Surrogate-model predictions

formula	space group	system	theory	result
ferroelectric orthorhombic HfO2	-	S_O-C_i complex	ML-predicted HSE06	complex binding energy for total charge -4 0.55 eV
4H-SiC	P63mc	Ti_C-Na_i complex	estimated HSE06	binding energy, neutral complex from neutral partners 1.05 eV